Surrogate-model predictions

When ruthenium(0001) on top of beryllium aluminate (101) is calculated with ML-estimated r2SCAN+rVV10 (remark: this method failed a lab check: a work of adhesion's change between two substrates), the interface separation energy is 1.5 J m⁻².
We ran ML-estimated r2SCAN+rVV10 on P4/nmm ZrS(001) on Pm-3m SrTl(100) and found that its work of separation per unit area is 1 J m⁻².
We ran ML-estimated r2SCAN+rVV10 on pentamolybdenum trisilicide (100) with a SrMg(100) overlayer and found that its work of separation per unit area is 2.7 J m⁻².
We ran ML-estimated r2SCAN+rVV10 on AgMg(110) on top of thorium dioxide (110) (remark: this method failed a lab check: a work of adhesion's change between two substrates) and found that its interface separation energy is 1 J m⁻².
We ran ML-estimated r2SCAN+rVV10 on AgMg(110) on top of rhenium diboride (10−10) (remark: this method has passed no lab check, and failed one on pairs that react) and found that its interface separation energy is 3 J m⁻².
When HoTl(111) with a Co2MnSn(111) overlayer is calculated with ML-estimated r2SCAN+rVV10, the work of separation per unit area is 3.4 J m⁻².
When potassium niobate (010) with a V8N(110) overlayer is calculated with ML-estimated r2SCAN+rVV10 (remark: this method failed a lab check: work of separation), the work of separation per unit area is 2.2 J m⁻².
When titanium dioxide (101) [I41/amd] with a Bi2GeO5(100) overlayer is calculated with ML-estimated r2SCAN+rVV10, the work of separation per unit area is 1.3 J m⁻².
We ran ML-estimated r2SCAN+rVV10 on Pm-3m BaSnO3(100) on Ibam SiSe2(010) and found that its work of separation per unit area is 0.4 J m⁻².
When potassium triselenide (110) with a Sb2Te(0001) overlayer is calculated with ML-estimated r2SCAN+rVV10 (remark: this method failed a lab check: work of separation), the work of separation per unit area is 0.3 J m⁻².
When magnesium sulfide (100) with a silicon(110) overlayer is calculated with ML-estimated r2SCAN+rVV10, the work of separation per unit area is 0.6 J m⁻².
We ran ML-estimated r2SCAN+rVV10 on barium hydride bromide (001) with a lanthanum oxybromide (001) overlayer and found that its work of separation per unit area is 0.2 J m⁻².
We ran ML-estimated r2SCAN+rVV10 on lanthanum lutetium oxide (100) with a barium calcium tungstate (112) overlayer and found that its work of separation per unit area is 2.5 J m⁻².
When Ca(001) on TiO2-ended SrTiO3(001) (cubic perovskite structure) is calculated with ML-estimated r2SCAN+rVV10 (remark: this method failed a lab check: a work of adhesion's change between two substrates), the interface separation energy is 2.6 J m⁻².
When V(110) on SrO(001) (rock salt structure) is calculated with ML-estimated r2SCAN+rVV10 (remark: this method failed a lab check: a work of adhesion's change between two substrates), the interface separation energy is 1.3 J m⁻².
When cadmium(0001) on top of iridium monosilicide (011) is calculated with ML-estimated r2SCAN+rVV10 (remark: this method has passed no lab check, and failed one on pairs that react), the interface separation energy is 1.7 J m⁻².